ML-r²SCAN+rVV10 and r²SCAN gives ArK$_2$Sm$_2$Se$_6$ (P2$_1$, no. 4) a dimensionless Fröhlich hole–phonon coupling constant of 2.5.
ML-r²SCAN predicts that zircon erbium orthovanadate has a dimensionless Fröhlich hole–phonon coupling constant of 5.
ML-r²SCAN+rVV10 and r²SCAN predicts that Ac4Te3Se3 (P31c) has a dimensionless Fröhlich hole–phonon coupling constant of 1.6.
ML-r²SCAN predicts that ordered Hg$_{0.5}$Zn$_{0.5}$O (P1, no. 1) has a dimensionless Fröhlich hole–phonon coupling constant of 2.2.
ML-r²SCAN gives Ba$_4$Fe$_2$WO$_{10}$ (Pnnm, no. 58) a dimensionless Fröhlich hole–phonon coupling constant of 5.
ML-r²SCAN predicts that Mg$_3$As$_2$O$_8$ (Cmce, no. 64) has a dimensionless Fröhlich hole–phonon coupling constant of 6.
ML-r²SCAN+rVV10 and r²SCAN gives Ca$_5$AsCl$_6$F$_9$ (C2/m, no. 12) a dimensionless Fröhlich hole–phonon coupling constant of 9.
ML-r²SCAN gives Y4Te3S4 (C2/c) a dimensionless Fröhlich hole–phonon coupling constant of 1.5.